Regarding MgAu4, its ML-estimated formation enthalpy is -0.30 eV/atom.